Estimates for ideal, clean interfaces

| crystal | method | remark | W_sep [J m⁻²] |
|---|---|---|---|
| P4/mmm TiAl(001) on P-3m1 Cs2PtC2(11-20) | estimated r2SCAN+rVV10 | this method failed a lab check: work of separation | 1.5 |
| P63/mcm Y5Ge3(10-10) on Pnma YF3(010) | estimated r2SCAN+rVV10 | this method failed a lab check: work of separation | 1.2 |
| hexagonal WC(11-20) grown on hexagonal SrAg5(0001) | estimated r2SCAN+rVV10 | - | 2.9 |
| orthorhombic Y3Ge4(001) grown on fcc Ag(110) | estimated r2SCAN+rVV10 | - | 1.6 |
| cubic KMnF3(111) grown on tetragonal AgAlSe2(103) | estimated r2SCAN+rVV10 | - | 1.2 |
| C15 HfMo2(110) grown on orthorhombic Co2Si(100) | estimated r2SCAN+rVV10 | - | 5.8 |
| Im-3m Li(110) on R-3c Cr2O3(0001) | estimated r2SCAN+rVV10 | this method failed a lab check: work of separation | 3.5 |
| tetragonal Ba4Sb2O(001) grown on tetragonal ZnGa2S4(100) | estimated r2SCAN+rVV10 | - | 0.6 |